compound, space group, system, method, result
orthorhombic vanadium(III) oxyfluoride, "Pmmn, no. 59", T = 300 K, ML-r2SCAN+U+rVV10, phonon thermal conductivity of the isotopically pure crystal 21.9 W/(m K)
monoclinic CaSbO₂Cl, "P2₁/m, no. 11", temperature: 300, ML-r²SCAN, "isotopically pure average lattice thermal conductivity at room temperature (r2SCAN, BTE) 3.08 W/(m K)"
Mg2Be2ON2, C2/m, at 300 K, ML-r2SCAN+rVV10, phonon thermal conductivity of the isotopically pure crystal 22.7 W/(m K)
monoclinic Ba₃Se₂S, "Cc, no. 9", -, ML-r2SCAN+rVV10, "isotopically pure average lattice thermal conductivity at room temperature (r2SCAN, BTE) 2.61 W/(m K)"
monoclinic ErMoO₄F, "C2/m, no. 12", T = 300 K, ML-r²SCAN, phonon thermal conductivity of the isotopically pure crystal 2.16 W/(m K)
monoclinic CuGaSSe, "Cc, no. 9", temperature: 300, ML-r2SCAN+rVV10, "isotopically pure average lattice thermal conductivity at room temperature (r2SCAN, BTE) 8.4 W/(m K)"
monoclinic Li₆Sn₂O₇, "C2/c, no. 15", -, ML-r2SCAN+rVV10, "isotopically pure average lattice thermal conductivity at room temperature (r2SCAN, BTE) 4.2 W/(m K)"
CrInSiS4, I-4, temperature: 300, ML-r²SCAN, "isotopically pure average lattice thermal conductivity at room temperature (r2SCAN, BTE) 3.19 W/(m K)"
monoclinic Ca₃SbN, "C2, no. 5", T = 300 K, ML-r2SCAN+rVV10, phonon thermal conductivity of the isotopically pure crystal 3.19 W/(m K)
triclinic AgScGeS₄, "P1̄, no. 2", T = 300 K, ML-r²SCAN, phonon thermal conductivity of the isotopically pure crystal 1.02 W/(m K)
cubic Na₃BiO₃, "P2₁3, no. 198", T = 300 K, ML-r²SCAN, phonon thermal conductivity of the isotopically pure crystal 1.46 W/(m K)
monoclinic KGaCr₂O₈, "C2/m, no. 12", temperature: 300, ML-r²SCAN, "isotopically pure average lattice thermal conductivity at room temperature (r2SCAN, BTE) 1.54 W/(m K)"